Learned estimates of DFT results for materials that may not exist

## CoAl(110) on top of monazite-type LaPO4(010)
ML-r2SCAN+rVV10 results
remark: this method failed a lab check
work of separation: 0.60 J/m²

## V(110) on top of wolframite-type MgWO4(−111)
ML-r2SCAN+rVV10 results
remark: this method failed a lab check
work of separation: 2.61 J/m²

## W(110) on top of Fe2P-type Pd2Si(11−21)
ML-r2SCAN+rVV10 results
remark: this method failed a lab check
work of separation: 4.14 J/m²

## Tl(0001) on top of scheelite-type BaWO4(001)
ML-r2SCAN+rVV10 results
remark: this method failed a lab check
work of separation: 0.35 J/m²

## Li(110) on top of Si-ended A15-type V3Si(111)
ML-r2SCAN+rVV10 results
remark: this method failed a lab check
work of separation: 2.02 J/m²

## Fe(110) on top of Sn-ended 211 MAX-type Ti2SnC(0001)
ML-r2SCAN+rVV10 results
remark: this method failed a lab check
work of separation: 3.29 J/m²

## Y(0001) on top of ZrO2(210) (polar orthorhombic hafnia type)
ML-r2SCAN+rVV10 results
remark: this method failed a lab check
work of separation: 2.11 J/m²

## Os(0001) on top of sinoite-type Si2N2O(110)
ML-r2SCAN+rVV10 results
remark: this method failed a lab check
work of separation: 2.12 J/m²

## La(001) on top of fluorite-type ThO2(111)
ML-r2SCAN+rVV10 results
remark: this method failed a lab check
work of separation: 1.08 J/m²

## CuZn(110) on top of Li-ended γ-LiAlO2-type LiAlO2(101)
ML-r2SCAN+rVV10 results
remark: this method failed a lab check
work of separation: 0.62 J/m²

## Ti(0001) on top of monoclinic tungsten trioxide-type WO3(−101)
ML-r2SCAN+rVV10 results
remark: this method failed a lab check
work of separation: 3.85 J/m²

## Nb(110) on TiSi(110) (FeB structure)
ML-r2SCAN+rVV10 results
remark: this method failed a lab check
work of separation: 3.61 J/m²

## Co(0001) on top of zinc blende-type BAs(110)
ML-r2SCAN+rVV10 results
remark: this method failed a lab check
work of separation: 2.55 J/m²

## Pb(001) on top of rock salt-type NaF(110)
ML-r2SCAN+rVV10 results
remark: this method failed a lab check
work of separation: 0.30 J/m²

## Rh(001) on top of litharge-type SnO(001)
ML-r2SCAN+rVV10 results
remark: this method failed a lab check
work of separation: 2.54 J/m²

## Na(110) on top of zinc blende-type BAs(110)
ML-r2SCAN+rVV10 results
remark: this method failed a lab check
work of separation: 1.17 J/m²